At the ML model of a dielectric-dependent hybrid+SOC level, the interface of KNbO3 with YInO3 on a (001) PbSnO3 substrate (remark: this method failed a lab check) shows a valence band offset of KNbO3 with respect to YInO3 of 0.23 eV. According to an ML model of a dielectric-dependent hybrid+SOC, the interface of BaHf0.5Ti0.5O3 with PbZrO3 on a (001) KTaO3 substrate (remark: this method failed a lab check) has a valence band offset of BaHf0.5Ti0.5O3 with respect to PbZrO3 of -0.91 eV. At the ML model of a dielectric-dependent hybrid+SOC level, the interface of AgSbO3 with NaSbO3 on a (001) Ba0.5Sr0.5ZrO3 substrate (remark: this method failed a lab check) shows a valence band offset of AgSbO3 with respect to NaSbO3 of 0.94 eV. According to an ML model of a dielectric-dependent hybrid+SOC, the interface of β-(Al0.375Ga0.625)2O3 with β-Al1.25In0.25Ga0.5O3 on a (−201) β-Al1.25In0.25Ga0.5O3 substrate (remark: this method failed a lab check) has a valence band offset of β-Al0.75Ga1.25O3 with respect to β-Al1.25In0.25Ga0.5O3 of -0.04 eV.